Machine-learning estimates, not calculations

Ti(0001) on O-ended PdCoO2(0001) (delafossite structure)
functional: ML-predicted r²SCAN+rVV10
remark: this method has passed no lab check, and failed one on pairs that react
work of separation: 6.94 J m-2

I41md NbAs(103) on Pnna GeAsSe(001)
functional: ML-predicted r²SCAN+rVV10
remark: this method failed a lab check: work of separation
work of separation: 0.41 J m-2

Ta(110) on an Ag(100) substrate
functional: ML-predicted r²SCAN+rVV10
work of separation: 3.05 J m-2

FePt(100) on a CaCd$_{2}$Sb$_{2}$(01$\bar{1}$1) substrate
functional: ML-predicted r²SCAN+rVV10
remark: this method failed a lab check: work of separation
work of separation: 2.34 J m-2

Hf(0001) on NaCl(110) (rock salt type)
functional: ML-predicted r²SCAN+rVV10
remark: this method failed a lab check: a work of adhesion's change between two substrates
work of separation: 0.76 J m-2

I41/amd Sn(100) on R3c Ag3AsSe3(11-20)
functional: ML-predicted r²SCAN+rVV10
remark: this method failed a lab check: work of separation
work of separation: 0.74 J m-2

ScRh$_{3}$(110) on a MgAg(100) substrate
functional: ML-predicted r²SCAN+rVV10
work of separation: 3.25 J m-2

Cu$_{3}$Ge(100) on a NiAl(111) substrate
functional: ML-predicted r²SCAN+rVV10
work of separation: 3.07 J m-2

V$_{3}$Sn(100) on a SrY$_{2}$O$_{4}$(001) substrate
functional: ML-predicted r²SCAN+rVV10
remark: this method failed a lab check: work of separation
work of separation: 1.76 J m-2

In(001) on a Fe$_{2}$B(001) substrate
functional: ML-predicted r²SCAN+rVV10
work of separation: 2.47 J m-2

Pm-3m ErMg(111) on Fddd TiSi2(001)
functional: ML-predicted r²SCAN+rVV10
work of separation: 2.68 J m-2

Pd$_{4}$Se(100) on a ZrH$_{2}$(101) substrate
functional: ML-predicted r²SCAN+rVV10
work of separation: 3.13 J m-2